The numbers that follow are not calculations or measurements: all are machine-learned estimates of what the specified method would give. Some random noise has been added.

Next is a single Pt interstitial at the interface that Si(001) forms with Hf4CuSi4 (remark: an idealized interface), where ML-estimated r2SCAN puts the interfacial segregation energy (energy at the preferred interface site, taking the semiconductor interior as zero) at about -2.7 eV.
Result for Be on a host lattice site at the Si(111) face beneath a layer of Ag3Sb (relaxed from COD 1510041) (remark: an idealized interface), ML-estimated r2SCAN level, solute segregation energy (energy with the dopant at its preferred interface site less that with it in the semiconductor): -1.6 eV.
Next is the TaB (relaxed from COD 2310099)/SiGe(110) heterointerface hosting a substitutional Zn atom (remark: an idealized interface), where ML-estimated r2SCAN puts the interfacial segregation energy (energy at the preferred interface site, taking the semiconductor interior as zero) at -0.9 eV.
When N at an interstitial site sitting between the Ta film and the Si(110) surface (remark: an idealized interface) is treated with ML-estimated r2SCAN, the interface segregation energy is about -1.86 eV.
In this work, the best-site segregation energy for Sb on the Si sublattice at the interface of ScSi on Si(111) (remark: an idealized interface) at the ML-estimated r2SCAN level is about -1.00 eV.
